Machine-learning estimates, not calculations

With surrogate HSE06, we obtain for a nearest-neighbor pair of a Lu atom occupying a Hf site and C on the Hf site in monoclinic HfO2 (space group P21/c) (remark: shallow levels aren't counted) an energy of the +1/0 transition below the conduction band bottom of 4.98 eV. With estimated HSE06, we obtain for C on O's site next to a vacancy of Zr in monoclinic ZrO2 (space group P21/c) (remark: shallow levels aren't counted) a +4/+2 transition level relative to the CBM (downward) of 3.13 eV. Calculations on the Fe_La-Na_i pair in rhombohedral LaAlO3 with surrogate HSE06 (remark: shallow levels aren't counted) yield a distance of the +1/0 level below the conduction band of 2.9 eV. With ML-predicted HSE06, we obtain for Ni at an interstitial site as a nearest neighbour of As substituting for Ga in zinc-blende GaAs (space group F-43m) (remark: shallow levels aren't counted) a CBM-referenced depth of ε(+1/0) of 0.75 eV. With surrogate HSE06, we obtain for the Be_Zr-Sc_Hf pair in HfZrO4 (space group Pc) (an ordered alloy) (remark: shallow levels aren't counted) a transition level below conduction band (0/-1) of 4.5 eV. Calculations on the S_Ge-Ti_Ge pair in Ge-I with estimated HSE06 (remark: shallow levels aren't counted) yield a E_C − ε(+1/0) of 0.47 eV. Calculations on Re in place of one Al atom paired with Sn substituting for Al in alpha-Al2O3 (space group R-3c) with surrogate HSE06 (remark: shallow levels aren't counted) yield a -2/-3 thermodynamic level below the CBM of 0.48 eV. Calculations on As on N's site next to interstitial Mn in wurtzite GaN with surrogate HSE06 (remark: shallow levels aren't counted) yield a E_C − ε(+1/0) of 0.76 eV. Calculations on N on the O sublattice adjacent to N on the O sublattice in rutile SnO2 with ML-HSE06 (remark: shallow levels aren't counted) yield a +4/+3 level below the conduction band minimum of 1.65 eV. With ML-predicted HSE06, we obtain for Sn in place of one Si atom beside Be in place of one Si atom in beta-Si3N4 (space group P63/m) (remark: shallow levels aren't counted) a depth of the -1/-2 level below the CBM of 4.21 eV. Calculations on an extra Fe atom between lattice sites in the first coordination shell of S at a site normally held by C in 4H-SiC with surrogate HSE06 (remark: shallow levels aren't counted) yield a ε(+1/0) measured down from the conduction band edge of 0.58 eV. With surrogate HSE06, we obtain for one Si atom in place of a host In atom as a nearest neighbour of Fe occupying one In site in zinc-blende InP (space group F-43m) (remark: shallow levels aren't counted) a transition level below conduction band (+1/0) of 0.93 eV. With surrogate HSE06, we obtain for Si at a W site beside Cd on the W site in bulk 2H-WSe2 (remark: shallow levels aren't counted) a transition level below conduction band (-1/-2) of 0.8 eV. With surrogate HSE06, we obtain for one H atom in an interstitial position and the Mn_i defect on neighbouring sites in β-Ga2O3 (remark: shallow levels aren't counted) a +3/+2 thermodynamic level below the CBM of 2 eV. With surrogate HSE06, we obtain for the nearest-neighbour pair of a single F interstitial and an interstitial Be atom in C (space group Fd-3m) (remark: shallow levels aren't counted) a ε(0/-1) measured down from the conduction band edge of 0.69 eV. Calculations on substitutional Be on the Zn site in the first coordination shell of a single Sc atom replacing Zn in sphalerite (ZnS) with ML-predicted HSE06 (remark: shallow levels aren't counted) yield a depth of the +1/0 level below the CBM of 0.26 eV. Calculations on a complex of silicon in place of one aluminum atom and a tantalum atom occupying an aluminum site in wurtzite AlN (space group P63mc) with surrogate HSE06 (remark: shallow levels aren't counted) yield a E_C − ε(-1/-2) of 0.03 eV. Calculations on the Be_i-N_i pair in zinc-blende SiGe (an ordered alloy) with ML-predicted HSE06 (remark: shallow levels aren't counted) yield a charge transition level (+1/-1) below the conduction band minimum of 0.27 eV. With surrogate HSE, we obtain for interstitial N next to interstitial vanadium (V, which isn't a vacancy) in α-quartz SiO2 (space group P3221) (remark: shallow levels aren't counted) a transition level below conduction band (0/-1) of 0.66 eV. With ML-estimated HSE06, we obtain for B substituting for Sc next to a Cu atom at an interstitial site in cubic Sc2O3 (remark: shallow levels aren't counted) a transition level below conduction band (+3/+2) of 5.17 eV. With ML-estimated HSE06, we obtain for the F_N-Y_B complex in h-BN (space group P63/mmc) (remark: shallow levels aren't counted) an energy of the +1/0 transition below the conduction band bottom of 2.39 eV. Calculations on a vanadium interstitial next to a N-on-O antisite defect in sinoite (disilicon dinitride oxide) with ML-predicted hybrid DFT (HSE06) (remark: shallow levels aren't counted) yield a (-1/-2) CTL below the CBM of 0.43 eV. Calculations on a Si_Ge substitution next to a Fe_i interstitial in rutile GeO2 with ML-HSE06 (remark: shallow levels aren't counted) yield a transition level below conduction band (+2/+1) of 1.67 eV. With surrogate HSE06, we obtain for the nearest-neighbour configuration of Ta substituting for Zr and Ca substituting for Si in zircon, ZrSiO4 (remark: shallow levels aren't counted) a ε(+1/0) measured down from the conduction band edge of 4.95 eV.